Estimated by a model fitted to DFT

Migration of the As interstitial in GaN (P6$_{3}$mc) (wurtzite, singly positive) was studied in ML-r²SCAN, where its migration barrier equals 1.15 eV.

Within surrogate r²SCAN, Ga migration by the interstitial mechanism in CaF2 (Fm-3m) (fluorite-type, charge +1) is found to have a migration barrier of 1.25 eV.

A Ti-on-B substitution paired with a Li-on-B substitution in h-BN (P6$_{3}$/mmc) was studied in ML-estimated HSE06, where its pairing energy for (Li$_\text{B}$–Ti$_\text{B}$) (q = +1) formed from Li$_\text{B}$ (q = 0) + Ti$_\text{B}$ (q = +1) (positive means attraction) equals 1.65 eV.

Within ML-HSE06, a C interstitial defect paired with a Lu-on-Ga substitution in monoclinic Ga$_{2}$O$_{3}$ is found to have a pairing energy for Fermi energy at mid-gap (positive means attraction) of 0.04 eV.

Migration of the Ge interstitial in GaP (F$\bar{4}$3m) (zinc-blende, doubly negative) was studied in estimated HSE06, where its migration barrier equals 1.1 eV.

A N interstitial defect paired with a Zn-on-Si substitution in zinc-blende SiGe (an ordered alloy) was studied in surrogate HSE06 (remark: shallow levels aren't counted), where its (0/-1) acceptor level above the valence band equals 0.13 eV.

Within ML-predicted HSE06, a Mn interstitial defect paired with an Y-on-Hf substitution in monoclinic HfO$_{2}$ is found to have a pairing energy for (Y$_\text{Hf}$–Mn$_\text{i}$) (q = +2) formed from Y$_\text{Hf}$ (q = -1) + Mn$_\text{i}$ (q = +3) (positive means attraction) of 0.96 eV.

A Co interstitial defect paired with a Zn-on-Si substitution in sinoite (Si$_{2}$N$_{2}$O) was studied in ML-HSE06 (remark: shallow levels aren't counted), where its (0/-1) acceptor level below the conduction band equals 4.33 eV.

Within ML-predicted r²SCAN, migration of the Si interstitial in GaInAs$_{2}$ (P$\bar{4}$m2) (ordered zinc-blende, doubly negative) is found to have a migration barrier of 0.77 eV.

P on Si's site next to interstitial Cr in diamond cubic Si (Fd-3m) was studied in ML-estimated HSE06, where its pairing energy for neutral pair from neutral constituents (positive means attraction) equals 0.16 eV.

Migration of the I$_\text{Co}$–V$_\text{Co}$ pair in Co (P6$_{3}$/mmc) (hcp) was studied in ML-estimated r²SCAN, where its migration barrier equals 1.03 eV.

A Te-on-O substitution paired with a Ge-on-Si substitution in alpha-quartz SiO$_{2}$ (P3$_{2}$21) was studied in surrogate HSE06, where its pairing energy for (Ge$_\text{Si}$–Te$_\text{O}$) (q = 0) formed from Ge$_\text{Si}$ (q = 0) + Te$_\text{O}$ (q = 0) (positive means attraction) equals 0.63 eV.

Within ML-r²SCAN, Hf migration by the vacancy mechanism in SiC (P63mc) (4H, on Si's site, paired with a vacancy of Si, charge 0) is found to have a migration barrier of 5.41 eV.

A Be interstitial defect paired with substitutional Sb in C (Fd$\bar{3}$m) was studied in ML-estimated HSE06 (remark: shallow levels aren't counted), where its (+2/+1) double donor level below the conduction band equals 3.29 eV.

Within ML-predicted HSE06, a Cr interstitial defect paired with an O-site vacancy in corundum (Al$_{2}$O$_{3}$) is found to have a pairing energy for (V$_\text{O}$–Cr$_\text{i}$) (q = -2) formed from V$_\text{O}$ (q = -1) + Cr$_\text{i}$ (q = -1) (positive means attraction) of 2.63 eV.

Within ML-HSE06, migration of the Pd interstitial in SnO$_{2}$ (P4$_{2}$/mnm) (rutile, net charge +4) is found to have a migration barrier of 1.36 eV.

Within surrogate HSE06, migration of the Hf interstitial in ZrO$_{2}$ (P4$_{2}$/nmc) (tetragonal, net charge +4) is found to have a migration barrier of 2.73 eV.

A Na interstitial defect paired with substitutional As in diamond-cubic Ge (Fd$\bar{3}$m) was studied in ML-predicted HSE06, where its pairing energy for Fermi energy at mid-gap (positive means attraction) equals -0.32 eV.

Migration of the B$_\text{W}$–V$_\text{W}$ pair in W (Im$\bar{3}$m) (bcc) was studied in ML-r²SCAN, where its migration barrier equals 1.93 eV.

A F interstitial defect paired with a Be-on-B substitution in cubic BAs was studied in estimated HSE06 (remark: shallow levels aren't counted), where its (0/-2) transition level above the valence band equals 1.1 eV.

Within ML-predicted HSE06, Ta on Ga's site next to a vacancy of Zn in InGaZnO4 (P2/m) (an ordered alloy) is found to have a pairing energy for (Ta$_\text{Ga}$–V$_\text{Zn}$) (q = +2) formed from Ta$_\text{Ga}$ (q = +2) + V$_\text{Zn}$ (q = 0) (positive means attraction) of 0.47 eV.

A Li interstitial defect paired with a Hf-on-Al substitution in wurtzite AlN was studied in surrogate HSE06 (remark: shallow levels aren't counted), where its (+2/+1) double donor level above the valence band equals 4.08 eV.

Within surrogate HSE06, a Zn-on-Zr substitution paired with a Ba-on-Hf substitution in ZrHfO$_{4}$ (Pc) (an ordered alloy) is found to have a pairing energy for (Ba$_\text{Hf}$–Zn$_\text{Zr}$) (q = -2) formed from Ba$_\text{Hf}$ (q = 0) + Zn$_\text{Zr}$ (q = -2) (positive means attraction) of 1.39 eV.

A La-site vacancy paired with a Mg-on-La substitution in A-La$_{2}$O$_{3}$ was studied in ML-predicted HSE06 (remark: shallow levels aren't counted), where its (-1/-2) double acceptor level above the valence band equals 1.21 eV.